Estimates, from a fitted model

Table. ML-estimated index of refraction.
GaTe0.2Se0.8 2.93
Cs3LiFeCl6 1.64
Ba3(FeO3)2 2.08
ReSbH4O4 1.92
Rb2Mn3S4 2.11
Zn2SeI2S3 2.37
Sr0.175Cu0.0276Cd0.273Pb0.5244F2 1.65
Cs2PbV2O6Cl2 1.87